Machine-learned estimates follow: all values approximate what the named method would give, and none is a calculation or measurement. Some random noise has been added.

The segregation energy per atom (most stable interface position minus a position inside the semiconductor) obtained with estimated r2SCAN for a single S interstitial at the interface of Pt3Si on SiGe(001) (remark: an idealized interface) is about -2.8 eV.
Estimated dopant segregation energy for Na at an interstitial site at the Er5Si3/Si(001) interface (remark: an idealized interface) (estimated r2SCAN): about -1.83 eV.
Density functional theory with estimated r2SCAN puts the bulk-to-interface segregation energy for Te substituting for Si at the Si(110) face beneath a layer of ScCo (remark: an idealized interface) at about -2.2 eV.
When a single O interstitial at the interface that Si(111) forms with Ni3Ge (remark: an idealized interface) is treated with estimated r2SCAN, the segregation energy (negative when the best interface site is more stable than a site inside the semiconductor) is 0.26 eV.
Within estimated r2SCAN, the segregation energy (final minus initial energy as the dopant leaves the semiconductor interior for the best interface site) for an interface between Pd and SiGe(001) containing one N atom in an interstitial position (remark: an idealized interface) comes to about -1.8 eV.
Density functional theory with estimated r2SCAN puts the dopant segregation energy for an extra Li atom between lattice sites at the junction of Li and SiGe(001) (remark: an idealized interface) at 0.19 eV.
Our estimated r2SCAN estimate of the bulk-to-interface transfer energy (dopant energy at the best interface site minus that in the semiconductor) for one Pt atom in an interstitial position placed at the amorphous Ta0.9Nb0.1O2.5-on-Si(001) interface (remark: an idealized interface; a learned potential made the glass) is -0.3 eV.
The value we adopt for the estimated r2SCAN segregation energy (final minus initial energy as the dopant leaves the semiconductor interior for the best interface site) of one Ga atom in place of a host Si atom at the boundary between Si(001) and a film of V2H (remark: an idealized interface) is -0.4 eV.
The table lists the estimated r2SCAN interface segregation energy (lowest-energy interface site minus semiconductor bulk site) for the F_i defect in the interfacial region of Zr5Ge3 (Mn5Si3 type)/Si(001) (remark: an idealized interface) as -1.7 eV.
Within estimated r2SCAN, the interfacial segregation energy for substitutional Zn on the Si site at the Na/Si(110) interface (remark: an idealized interface) comes to about -1.3 eV.
Going by estimated r2SCAN, the interfacial dopant segregation energy for the Nb5Si3/SiGe(001) interface with the Pt interstitial (remark: an idealized interface) should be about -2.36 eV.
